Machine-learning estimates, not calculations

{"formula": "4H-silicon carbide", "case": "Ti(Si)-Clᵢ associate", "xc": "ML-predicted DFT-HSE06", "binding energy (positive if they attract) (between neutral defects) [eV]": 1.71}
{"formula": "alpha-Al2O3", "sg": "R-3c", "case": "Ge on Al's site next to interstitial C", "xc": "ML-DFT-HSE06", "binding energy (positive if they attract) (Ge_Al(-1) + C_i(-1) → Ge_Al–C_i(-2)) [eV]": 1.42}
{"formula": "m-hafnia", "case": "Ba(Hf)-Sr(Hf) associate", "xc": "ML-DFT-HSE06", "binding energy (positive if they attract) (Ba_Hf(-2) + Sr_Hf(-2) → Ba_Hf–Sr_Hf(-4)) [eV]": -0.38}
{"formula": "AlN", "sg": "P63mc", "case": "Se migration by the interstitial mechanism, wurtzite, charge +2", "xc": "surrogate DFT-HSE06", "migration barrier [eV]": 1.74}
{"formula": "monoclinic zirconium dioxide", "case": "Mo(Zr)-Cᵢ associate", "xc": "ML-predicted DFT-HSE06", "binding energy (positive if they attract) (Mo_Zr(+1) + C_i(+4) → Mo_Zr–C_i(+5)) [eV]": -0.54}
{"formula": "indium phosphide (InP)", "case": "W diffusing interstitially, q = +4", "xc": "estimated DFT-r2SCAN", "migration barrier [eV]": 1.83}